Predictions of a model fitted to DFT for known or invented materials

According to ML-r²SCAN+rVV10, ThOS (001) [P4/nmm]/RbHoSe2 (11-20) [R-3m], fit 2 (remark: this method failed a lab check) has an ideal work of separation (W_sep) of 0.5 J m⁻².

According to ML-r²SCAN+rVV10, amorphous La0.98Lu0.02O1.11N0.26 (remark: a learned potential made the glass) has a density of 6.2 g/cm3.

According to ML-r²SCAN+rVV10 with HSE06 band edges, monolayer HfS2 on PtTe2 (remark: this method failed a lab check) has a ΦBn of 0.2 eV.

According to ML-HSE06 with spin–orbit coupling, Al0.25Ga0.75As0.375Sb0.625/InP on In0.375Al0.625As(001) (remark: this method failed a lab check) has an Ev(Al0.25Ga0.75As0.375Sb0.625) - Ev(InP) of 0.9 eV.

At the ML-r²SCAN on a learned potential's paths level, Ag vacancy (V_Ag) diffusion in Ag3 Se3 Ta1 Te1 (No. 160) (ion charge: 1, path: the easiest) shows a diffusion barrier of 0.6 eV.

According to ML-r²SCAN+rVV10, amorphous Si11Te45Se44 (remark: a learned potential made the glass) has a formation energy per atom of 0.0 eV per atom.

According to ML-GGA-PBEsol, Be3Cu2BPd2 (Fm-3m) has an estimated energy gap of 0.0 eV.

At the ML-r²SCAN level, Fe1 Ta6 V1(0 0 1) (No. 139) shows an E_vac − EF of 3.9 eV.

According to ML-r²SCAN, crystalline Nb3W/HfO2 (remark: a learned potential made the glass) has a work of adhesion Wad for rigid separation of 3.1 J m⁻².

At the ML-r²SCAN with HSE06 band edges level, F on S's site in GeS2 (I-42d) (in the growth that favours it most) (remark: further charges may be stable) shows a formation energy ΔEf with the Fermi level at the center of the bandgap of 1.2 eV.

According to ML-r²SCAN, Cs12 Ni1 O9 Sr2 (No. 8) has an elastic shear modulus of 8 GPa.

According to ML-r²SCAN, B2 O4 Sr1 (No. 60) (remark: without LO-TO splitting) has a highest-frequency Γ mode without LO–TO splitting of 1574 cm-1.

According to ML-r²SCAN, Bi1 Ca2 La2 P1 Rh2 (No. 99) has a plasma energy ħω_p of 1.9 eV.

At the ML-r²SCAN+rVV10 level, Pd20Te7 (01-12) [R-3]/Pb2ZrTiO6 (100) [I4mm] [perovskite (110)] (remark: this method failed a lab check) shows an ideal work of separation (W_sep) of 1.1 J m⁻².

At the ML-r²SCAN level, spinel MnSc2Se4(1 0 0) (from the bulk band edges) shows a VBM depth below vacuum of 5.8 eV.

At the ML-r²SCAN level, Al2 K1 P3 Zn1 (No. 40) shows a r2SCAN electronic dielectric constant of 7.1.